Cr₂SiO₆ (P1, #1) | ML-DFT-HSE06 | predicted VBM–CBM gap 2.07 eV
YCuS₂ (P2₁/c, #14) | ML-DFT-HSE06 | predicted VBM–CBM gap 2.22 eV